A fitted model's guesses (not first-principles results)

compound & theory & remark & CBO (insulator relative to the semiconductor) [eV] \\
\hline
amorphous Hf0.6Si0.4O2 on SiGe3 & ML-r2SCAN with hybrid band edges & a learned potential made the glass; this method failed a lab check & 2.8 \\
GaN/a-Ti$_{0.8}$B$_{0.2}$O$_{1.38}$N$_{0.35}$ interface & ML-r2SCAN with hybrid band edges & a learned potential made the glass; this method failed a lab check & 0.5 \\
amorphous Zr0.7Er0.3O1.85 on GaAs & ML-r2SCAN with hybrid band edges, after melting in r2SCAN & this method failed a lab check; 4f levels left out & 1.7 \\
1L MoS$_{2}$/a-La$_{0.8}$Hf$_{0.2}$O$_{1.37}$N$_{0.15}$ interface & ML-r2SCAN with hybrid band edges & a learned potential made the glass; this method failed a lab check & 3.2 \\
GaAs/a-Al$_{0.7}$Si$_{0.3}$O$_{1.2}$N$_{0.3}$ interface & ML-r2SCAN with hybrid band edges & a learned potential made the glass; this method failed a lab check & 2.5 \\
amorphous Pr0.5B0.5O0.6N0.6 on 4H-SiC & ML-r2SCAN with hybrid band edges & a learned potential made the glass; this method failed a lab check; 4f levels left out & 0.4 \\
Si$_{3}$Ge/a-Ti$_{0.6}$Mg$_{0.4}$O$_{1.6}$ interface & ML-r2SCAN with hybrid band edges & a learned potential made the glass; this method failed a lab check & 0.8 \\
InSb/a-La$_{0.7}$In$_{0.3}$O$_{1.5}$ interface & ML-r2SCAN with hybrid band edges & a learned potential made the glass; this method failed a lab check & 2.3 \\
GaN/a-Pr$_{0.6}$Sc$_{0.4}$O$_{1.29}$N$_{0.14}$ interface & ML-r2SCAN with hybrid band edges & a learned potential made the glass; this method failed a lab check; 4f levels left out & 1.4 \\
4H-SiC/a-MgCaO$_{2}$ interface & ML-r2SCAN with hybrid band edges & a learned potential made the glass; this method failed a lab check & -0.3 \\
GaSb/a-Ga$_{0.9}$B$_{0.1}$O$_{1.5}$ interface & ML-r2SCAN with hybrid band edges & a learned potential made the glass; this method failed a lab check & 0.3 \\
amorphous La0.9Ca0.1O1.45 on GaN & ML-r2SCAN with hybrid band edges & a learned potential made the glass; this method failed a lab check & 1.6 \\
Si/a-LaYO$_{3}$ interface & ML-r2SCAN with hybrid band edges & a learned potential made the glass; this method failed a lab check & 1.7 \\
GaN/a-Al$_{0.7}$Mg$_{0.3}$O$_{0.82}$N$_{0.35}$ interface & ML-r2SCAN with hybrid band edges & a learned potential made the glass; this method failed a lab check & 1.5 \\
GaN/a-Zn$_{0.7}$Rh$_{0.3}$O$_{1.15}$ interface & ML-r2SCAN with hybrid band edges & a learned potential made the glass; this method failed a lab check & -0.1 \\
amorphous Ge0.8Zr0.2O2 on GaN & ML-r2SCAN with hybrid band edges & a learned potential made the glass; this method failed a lab check & 1.3 \\
GaN/a-Nd$_{0.6}$Ta$_{0.4}$O$_{1.9}$ interface & ML-r2SCAN with hybrid band edges & a learned potential made the glass; this method failed a lab check; 4f levels left out & 1.7 \\
GaN/a-Dy$_{0.8}$Hf$_{0.2}$O$_{1.6}$ interface & ML-r2SCAN with hybrid band edges & a learned potential made the glass; this method failed a lab check; 4f levels left out & 1.4 \\
GaAs/a-Al$_{0.8}$Si$_{0.2}$O$_{1.37}$N$_{0.15}$ interface & ML-r2SCAN with hybrid band edges & a learned potential made the glass; this method failed a lab check & 2.4 \\
GaN/a-Al$_{0.6}$In$_{0.4}$O$_{1.29}$N$_{0.14}$ interface & ML-r2SCAN with hybrid band edges & a learned potential made the glass; this method failed a lab check & -0.1 \\
GaN/a-LuDyO$_{3}$ interface & ML-r2SCAN with hybrid band edges & a learned potential made the glass; this method failed a lab check; 4f levels left out & 1.3 \\
4H-SiC/a-Zn$_{0.5}$Al$_{0.5}$O$_{1.71}$N$_{0.19}$ interface & ML-r2SCAN with hybrid band edges & a learned potential made the glass; this method failed a lab check & -0.2 \\
SiGe$_{3}$/a-Si$_{0.8}$Ti$_{0.2}$O$_{2}$ interface & ML-r2SCAN with hybrid band edges & a learned potential made the glass; this method failed a lab check & 2.4 \\
GaN/a-BErO$_{3}$ interface & ML-r2SCAN with hybrid band edges & a learned potential made the glass; this method failed a lab check; 4f levels left out & 2.8 \\
amorphous Tb0.7Zr0.3O1.65 on monolayer WSe2 & ML-r2SCAN with hybrid band edges & a learned potential made the glass; this method failed a lab check; 4f levels left out & 2.5 \\
4H-SiC/a-Nb$_{0.8}$Ba$_{0.2}$Te$_{1.6}$N$_{0.4}$ interface & ML-r2SCAN with hybrid band edges & a learned potential made the glass; this method failed a lab check & 0.3 \\
3C-SiC/a-Nb$_{0.6}$Ge$_{0.4}$O$_{2.3}$ interface & ML-r2SCAN with hybrid band edges & a learned potential made the glass; this method failed a lab check & 1.0 \\
amorphous Dy0.9Al0.1O1.09N0.27 on monolayer MoS2 & ML-r2SCAN with hybrid band edges & a learned potential made the glass; this method failed a lab check; 4f levels left out & 2.8 \\
1L WS$_{2}$/a-ZrO$_{1.22}$N$_{0.52}$ interface & ML-r2SCAN with hybrid band edges & a learned potential made the glass; this method failed a lab check & 1.1 \\
InGaAs$_{2}$/a-Nb$_{0.9}$Hf$_{0.1}$O$_{2.45}$ interface & ML-r2SCAN with hybrid band edges & a learned potential made the glass; this method failed a lab check & 1.5 \\
GaN/a-Hf$_{0.7}$Tm$_{0.3}$O$_{1.13}$N$_{0.48}$ interface & ML-r2SCAN with hybrid band edges & a learned potential made the glass; this method failed a lab check; 4f levels left out & 1.1 \\
Si/a-P$_{2}$Hf$_{2}$O$_{7}$ interface & ML-r2SCAN with hybrid band edges & a learned potential made the glass; this method failed a lab check & 2.4 \\